# Learned estimates of DFT results for known or invented materials

[ML-r²SCAN with HSE06 band edges] IrSn/ZnTe (001) interface (remark: this method failed a lab check): electron Schottky barrier = 1.27 eV
[ML-r²SCAN+rVV10] Os (0001)/single-layer MoSi2N4 contact: work of adhesion W_adh for rigid separation = 0.45 J m⁻²
[ML-r²SCAN+rVV10] cubic NdMg2 (100) on top of orthorhombic ZnCl2 (010) (remark: this method failed a lab check): ideal work of separation = 1.72 J m⁻²
[ML-r2SCAN] monoclinic Pd8Mg2Bi (space group C2/m): ΔHf = -0.42 eV per atom
[ML-r²SCAN+rVV10] K2O5 (space group C2/m), (110) surface: ionization potential (IP) = 4.24 eV
[ML-r²SCAN+rVV10 and PBEsol+U] rhombohedral RhIr3Sb4Se4 (space group R3): total (electronic + ionic) dielectric constant = 24.3
[ML-r²SCAN with HSE06 band edges] Nb3Ga/Cd2SeTe (110) interface (remark: this method failed a lab check): electron Schottky barrier = -0.23 eV
[ML-PBEsol] trigonal Cs12SnGe3S8 (space group P-3m1): rigidity modulus = 6.4 GPa
[ML-r²SCAN with HSE06's shift] a-Se-Ag (35 at.% Ag, balance Se) (remark: a learned potential made the glass; this method failed a lab check): predicted Tauc band gap = 0.72 eV
[ML-r2SCAN] crystalline Ti3Zn on top of amorphous Al2O3 (remark: a learned potential made the glass): work of adhesion Wad for rigid separation = 3.67 J m⁻²
[ML-r²SCAN+rVV10] orthorhombic Ba3Mg2As4 (space group Pmm2), neutral vacant magnesium site (Va(Mg)), Mg-rich: E_form = 2.59 eV
[ML-r²SCAN+rVV10] a-La-Ta-Ti-O (cation ratio La:Ta:Ti = 64:20:16) (remark: a learned potential made the glass): mass density = 6.43 g/cm3
[ML-r2SCAN] hexagonal Re3C (space group P63/mmc): intrinsic resistivity at 300 K = 18.0 micro-ohm cm
[ML-r²SCAN+rVV10] triclinic CsVH2Cl8 (space group P-1): electron effective mass m* = 5.6 m_0
[ML-r2SCAN] tetragonal Ba5Au4Al (space group P4/mmm): B0 = 33.2 GPa
[ML-r2SCAN] LaPd5/Si (111) interface: energy per unit interface area = -1.23 J m⁻²
[ML-GW (G₀W₀@r²SCAN)] orthorhombic Hg3TeSI2 (space group Cmm2): predicted E_gap = 2.08 eV
[ML-r2SCAN] Magnéli phase V8O15, neutral vacant oxygen site (Va(O)), O-rich: E_form = 3.93 eV
[ML-r2SCAN] monoclinic SrScSnAuS4 (space group Cc), neutral vacant sulfur site (Va(S)), S-rich: E_form = 2.06 eV
[ML-r²SCAN+rVV10] CsRbThCl6 (space group P-31c), (0001) surface, from the bulk band edges: ionization potential (IP) = 7.07 eV
[ML-RPBE] hexagonal LaAg2Zn3(21-30) slab (space group P6/mmm): RPBE adsorption energy of O = -2.08 eV
[ML-r2SCAN] orthorhombic Ca2CoO9 (space group Imm2): predicted E_gap = 0.53 eV
[an ML model of the study of a defect (r²SCAN, against HSE06's band edges, with one trapped carrier's self-interaction removed)] TeO2 (space group P212121), interstitial H (remark: further charges may be stable): E_f(defect) at EF = (EV + EC)/2 for the most favorable chemical potentials = 0.54 eV
[ML-r2SCAN] Zr2Ta2TiSb3N3 (space group C2): ωp = 3.58 eV
[ML-r²SCAN+rVV10, quasi-harmonic to first order] CsDyCdS3 (space group Cmcm): direction-averaged linear expansion coefficient αL(300 K) computed with the r2SCAN functional = 18.6 ppm/K
[ML-r2SCAN] tetragonal K5AuO2Te(1 1 2) slab (space group P4/mmm): surface energy per unit area = 0.34 J m⁻²
[ML-r²SCANh] orthorhombic BaYScTe4 (space group Pnma): total (electronic + ionic) dielectric constant = 16.8
[ML-r2SCAN] triclinic Al5Co4Ru (space group P-1): B0 = 177 GPa
[ML-r²SCAN+rVV10] rhombohedral InAlSb2(0001) slab (space group R3m): surface energy per unit area = 0.77 J m⁻²
[ML-HSE06 with spin–orbit coupling] In0.125Al0.8125Ga0.0625As0.125P0.875/Ga0.4375Al0.5625As interface, pseudomorphic on InP(001) (remark: this method failed a lab check): Ec(Al0.5625Ga0.4375As) - Ec(In0.125Al0.8125Ga0.0625As0.125P0.875) = 0.35 eV
[ML-r2SCAN] a-Si19.7Ta12.6O60.9N6.8 (remark: a learned potential made the glass): predicted bandgap energy with band tails included = 3.06 eV
[ML-HSE06] BaLaMgWO5N (space group P1): predicted E_gap = 3.95 eV